Approximate values from a learned model for possibly hypothetical materials.

| compound | symmetry | system | theory | remark | result |
|---|---|---|---|---|---|
| P-31m BaSb2O6(10-12) on P42/nmc Zn3P2(001) | - | - | ML-r2SCAN+rVV10 with HSE06 band edges | - | valence offset (film less substrate) -4.06 eV |
| Ca2N on 4H-SiC(0001) | - | - | ML-r2SCAN with HSE06 band edges | this method failed a lab check | electron barrier 1.36 eV |
| Fe$_{4}$Co$_{3}$Ni | Im$\bar{3}$m, no. 229 | - | ML-PBEsol | - | phonon-limited resistivity at 300 K 3.11 μΩ cm |
| amorphous Mg57Y27Si16 oxide | - | - | ML-HSE06 | a learned potential made the glass | predicted gap with tail states 4.95 eV |
| Ca$_{11}$Mg$_{8}$Bi$_{14}$ | C2/m, no. 12 | - | ML-r2SCAN | - | bulk modulus 35.5 GPa |
| Sr-terminated SrZrO$_{3}$ (010) (orthorhombic perovskite type) covered by CuAu (101) | - | - | ML-r2SCAN+rVV10 with HSE06 band edges | - | electron barrier 2.47 eV |
| Gd$_{4}$HfN$_{5}$ | P$\bar{3}$m1, no. 164 | - | ML-r2SCAN | - | energy of formation -1.82 eV/atom |
| BaMg(CO$_{3}$)$_{2}$ | R$\bar{3}$c, no. 167 | Li substitutional on Mg | ML-HSE06 | further charges may be stable | transition level above valence band (0/-1) 0.56 eV |